Properties predicted by machine learning (not first-principles results)

Calculations on NaBr·2H2O (space group P21/c) with ML-r²SCAN yield an electronic contribution to the dielectric constant of 2.31. With ML-RPBE, we obtain for a (100) slab of tin antimonide (SnSb) (space group Fm-3m) an OH adsorption energy using the revised PBE functional of Hammer, Hansen and Nørskov of 0.40 eV. Calculations on glassy Al–Zr–Y–O (20.3 at.% Al, 12 at.% Zr, 5.3 at.% Y and 62.4 at.% O) with ML-r²SCAN (remark: a learned potential made the glass) yield a DC dielectric constant of 14.8. With ML-r2SCAN+rVV10, we obtain for YCTi (space group C2/m) a shear modulus μ of 48.6 GPa. With ML-r2SCAN with HSE06 band edges, we obtain for the YRh5/GaN(10-10) interface (remark: this method failed a lab check) an n-type Schottky barrier height of 1.20 eV. Calculations on glassy Si–Ge–B–O (16 at.% Si, 10.4 at.% Ge, 8.3 at.% B and 65.3 at.% O) with ML-r2SCAN+rVV10 (remark: a learned potential made the glass) yield a mass density ρ_m of 2.60 g/cm3. With ML-r2SCAN+D3, we obtain for glassy GeAsTeSe (atomic ratio Ge:As:Te:Se = 8:50:32:10) (remark: a learned potential made the glass) an estimated energy gap excluding band tails of 1.17 eV. Calculations on the interface of Al0.0625Ga0.9375As0.0625Sb0.9375 with InAlAs (In content 56.25%) on a (001) InAs0.5P0.5 substrate with ML-HSE06 + SOC (remark: this method failed a lab check) yield a band offset VBM(Al0.0625Ga0.9375As0.0625Sb0.9375) − VBM(In0.5625Al0.4375As) of 0.86 eV. Calculations on the Bi_Sc + Sc_Bi antisite pair in ScBiO4 (space group C2/c) (charge: 0) with ML-r²SCAN yield an energy required to interchange two atoms on nearby lattice sites of 1.00 eV. Calculations on the (102) surface of AlNbO4 (space group C2221) (from the bulk band edges) with ML-r²SCAN yield an IP of 8.43 eV. With ML-r2SCAN+rVV10, we obtain for the V(110)–MoSi2(110) interface (remark: this method failed a lab check) a work of separation (WoS) of 4.99 J/m². Calculations on C and Zr on each other's sites in Zr6C5O (space group C2/m) (charge: 0) with ML-r²SCAN yield an energy required to interchange two atoms on nearby lattice sites of 13.71 eV. With ML-BEEF-vdW, on RPBE's structures, we obtain for a (0001) slab of YZn9In2 (space group R-3m) an adsorption energy ΔE_O calculated with the BEEF-vdW functional of -0.34 eV. With ML-r²SCAN, we obtain for Ta3Re on amorphous HfO2 with 4.5 O/nm² between them (remark: a learned potential made the glass; this method failed a lab check) an effective workfunction Φ_eff of 3.96 eV. Calculations on samarium-site strontium in BaSm2PtO5 (space group P4/mbm) (under the most favorable growth conditions for the defect) with ML-r2SCAN with HSE06 band edges (remark: further charges may be stable) yield a formation energy with the Fermi level at midgap of -0.61 eV. With ML-r2SCAN+rVV10 with HSE06 band edges, we obtain for the single-layer SnS2/TiSe2 interface (remark: this method failed a lab check) an n-type Schottky barrier height of 0.51 eV. Calculations on P63/mmc RhTe(10-11) on Cm InGa3N4(010) [wurtzite (11-20)] with ML-r2SCAN+rVV10 (remark: this method failed a lab check) yield a work of interfacial separation of 1.30 J/m². Calculations on vanadium vacancy migration in Li9VCr2BO10 (space group C2/c) (ion charge: 3, path: the easiest) with ML-HSE06 on a learned potential's paths yield a migration energy barrier of 2.41 eV. With ML-HSE, we obtain for MgRuO4 (space group Pa-3) an estimated band-gap energy of 1.84 eV. Calculations on TaTe4(100) [P4/mcc]/NaYS2(0001) [R-3m] with ML-r2SCAN+rVV10 with HSE06 band edges (remark: this method failed a lab check) yield an n-type Schottky barrier height of 2.87 eV. With ML-r²SCAN, we obtain for a (110) slab of Na3LiNdSb3Se8 (space group I-42d) (from the bulk band edges) (remark: 4f levels left out) an IP of 4.92 eV. With ML-r²SCAN, we obtain for amorphous Co67Y20Al13 (remark: a learned potential made the glass) a ΔE_f of -0.05 eV/atom. With ML-r2SCAN+rVV10, we obtain for Ga2SiSe (space group I-42d) a bulk elastic modulus of 65 GPa. With an ML model of the study of adsorption in HSE06 (starting from r2SCAN+rVV10's structures), we obtain for a (11-1) slab of BiScCl6 (space group C2) a ΔE_ads(CO) at the HSE06 level of -0.26 eV.